Rough figures, taken from calculations and perturbed at random.

With the approximate r²SCAN+rVV10 with HSE06 band edges functional, the VBM of the film relative to the substrate for P-3m1 PtS2(0001) on P63/mmc WS2(0001) works out to -0.53 eV.
Method: approximate HSE06+SOC; property: CBM of the second layer relative to the first layer; structure: the junction between AlGaAs (Al content 31.25%) and AlAsP (P content 68.75%), coherently strained to (110)-oriented GaAs; value: about -0.34 eV.
Turning to PdSb deposited on ZnTe(001) (remark: this method failed its lab check), the approximate r²SCAN with HSE06 band edges φBp amounts to about 1.00 eV.
For the E_bind (> 0 is attractive) for Fermi energy at mid-gap for a pair made of F substituting for O and Ge substituting for Y in C-type yttrium(III) oxide, the approximate hybrid DFT (HSE06) value is 0.4 eV.
In approximate DFT (r2SCAN), the partitioning energy (bulk Si minus bulk Si0.75Ge0.25) associated with the Si/Si0.75Ge0.25(001) heterostructure with Zn replacing an interfacial Ge or Si atom (incorporated dose: 1.66x10^14 at/cm2) (remark: the alloy is an ordered stand-in) is 0.26 eV.
Note that the approximate hybrid DFT (HSE06) metastable trap depth Ec − Et (5+/4+) for N on O's site next to S on O's site in monoclinic HfO2 (P21/c) (remark: N_O–S_O(+5) may not be converged; a level of N_O–S_O may be missing) is 4.2 eV.
The predicted metastable trap depth Ec − Et (-/2-) for Ge substituting for Si in beta-trisilicon tetranitride, using approximate hybrid DFT (HSE06), is 1.91 eV.
The E_bind (> 0 is attractive) for neutral defects for F on O's site next to La on Hf's site in monoclinic HfO2 (P21/c), according to approximate hybrid DFT (HSE06), is about 5.6 eV.
If approximate r²SCAN+rVV10 is used for Fdd2 Ag2O3(010) on F-43m SiC(110), the resulting work of interfacial separation is 5.18 J m⁻².
Estimated dopant energy at the interface relative to that in bulk Si0.75Ge0.25 for Cl as an interstitial at the interface of Si0.75Ge0.25 on Si(001) (0.84×10¹⁴ per cm²) (remark: the alloy is an ordered stand-in) (approximate DFT (r2SCAN)): 0.04 eV.
This section concerns a hexagonal CdS(0001)A/Na2Se(111) junction, whose CBM of the film relative to the substrate in approximate r²SCAN+rVV10 with HSE06 band edges is -0.98 eV.
System: an interfacial Mg_Ge or Mg_Si defect in the Si0.5Ge0.5/Si(001) heterostructure (incorporated dose: 1.69x10^14 at/cm2) (remark: the alloy is an ordered stand-in); functional: approximate hybrid DFT (HSE06); dopant energy at the interface relative to that in bulk Si0.5Ge0.5: 0.11 eV.
